# Machine-learning estimates (not simulated directly)

When the (10-2) face of Sc5Bi5Te3O24 [C2] is calculated with ML-r²SCAN, the surface energy is 1.0 J/m². When the (100) face of La4IrIn intermetallic [F-43m] is calculated with ML-r²SCAN, the surface energy is 0.9 J/m². When the (101) face of SrPTe3 [P2_1/c] is calculated with ML-r2SCAN+rVV10, the surface energy is 0.3 J/m². We ran ML-r²SCAN on the (21-31) surface of Ta3WOs5Ir3Zn4 [R3m] and found that its surface energy is 2.9 J/m².